Within ML-r2SCAN+rVV10, cubic Ir(110) on top of orthorhombic HfTe5(010) (remark: this method failed a lab check) is found to have a work of separation of 1.94 J/m².
Within ML-r2SCAN+rVV10, rock-salt KI(100) on top of tetragonal YSi2(001) (remark: this method failed a lab check) is found to have a work of separation of 0.33 J/m².
rhombohedral YOF(0001) on top of Cs2PdC2(10-10) [P-3m1] was studied in ML-r2SCAN+rVV10 (remark: this method failed a lab check), where its work of separation equals 0.17 J/m².
I4/m Ga2Te5(101) on P3221 SiO2(10-11), fit 3 was studied in ML-r2SCAN+rVV10 (remark: this method failed a lab check), where its work of separation equals 1.40 J/m².
Within ML-r2SCAN+rVV10, I4/mcm Co2B(110) on Ia-3 In2O3(100) (remark: this method failed a lab check) is found to have a work of separation of 2.60 J/m².
Within ML-r2SCAN+rVV10, perovskite LaRhO3(110) on top of trirutile MgSb2O6(001) (remark: this method failed a lab check) is found to have a work of separation of 2.42 J/m².
hexagonal MoS2(0001) on top of tetragonal CuGaS2(101) was studied in ML-r2SCAN+rVV10 (remark: this method failed a lab check), where its work of separation equals 0.25 J/m².
Within ML-r2SCAN+rVV10, R-3m PtTe(0001) on Fm-3m BaSe(100) (remark: this method failed a lab check) is found to have a work of separation of 0.40 J/m².
Within ML-r2SCAN+rVV10, I41md NbP(001) on P-3m1 CaMg2As2(0001) (remark: this method failed a lab check) is found to have a work of separation of 1.93 J/m².
body-centered tetragonal In(001) on top of rhombohedral GeTe(11-20) was studied in ML-r2SCAN+rVV10 (remark: this method failed a lab check), where its work of separation equals 0.66 J/m².
Within ML-r2SCAN+rVV10, hexagonal CdSe(11-20) on top of monoclinic HfO2(10-1) (remark: this method failed a lab check) is found to have a work of separation of 0.68 J/m².
Within ML-r2SCAN+rVV10, perovskite GdGaO3(001) on top of tetragonal TiSb2(112) (remark: this method failed a lab check) is found to have a work of separation of 1.54 J/m².
Within ML-r2SCAN+rVV10, grossite CaAl4O7(110) on top of monoclinic BiVO4(010) (remark: this method failed a lab check) is found to have a work of separation of 1.66 J/m².
orthorhombic SiSe2(010) on top of anti-ThCr2Si2-type Gd2BiO2(001) was studied in ML-r2SCAN+rVV10 (remark: this method failed a lab check), where its work of separation equals 1.75 J/m².
Within ML-r2SCAN+rVV10, δ-ZnCl2(110) on top of fcc Cu(111), lattice match 2 (remark: this method failed a lab check) is found to have a work of separation of 0.96 J/m².
Within ML-r2SCAN+rVV10, R-3 BaSnF6(11-20) on P63mc GaN(10-10) (remark: this method failed a lab check) is found to have a work of separation of 0.82 J/m².
Within ML-r2SCAN+rVV10, Fm-3m HoAs(100) on Pm-3m BaSnO3(110) (remark: this method failed a lab check) is found to have a work of separation of 1.39 J/m².
Within ML-r2SCAN+rVV10, Pm-3m LiTl(111) on P63/mmc LaSeF(0001), fit 4 (remark: this method failed a lab check) is found to have a work of separation of 0.94 J/m².
Within ML-r2SCAN+rVV10, P63/mmc Ti(0001) on F-43m InP(100) (remark: this method failed a lab check) is found to have a work of separation of 3.57 J/m².
Within ML-r2SCAN+rVV10, I41/amd ScVO4(100) on C2/m As2Te3(001) (remark: this method failed a lab check) is found to have a work of separation of 0.25 J/m².
Within ML-r2SCAN+rVV10, orthorhombic RuB2(100) on top of orthorhombic TiSi(001) (remark: this method failed a lab check) is found to have a work of separation of 3.29 J/m².
cubic ZrB12(111) on top of rhombohedral Al2O3(01-12) was studied in ML-r2SCAN+rVV10 (remark: this method failed a lab check), where its work of separation equals 2.05 J/m².
tetragonal PbClF(001) on top of orthorhombic GeAsSe(001) was studied in ML-r2SCAN+rVV10 (remark: this method failed a lab check), where its work of separation equals 0.27 J/m².
Within ML-r2SCAN+rVV10, Cmcm CrB(111) on P63/mmc MoSe2(0001) (remark: this method failed a lab check) is found to have a work of separation of 0.74 J/m².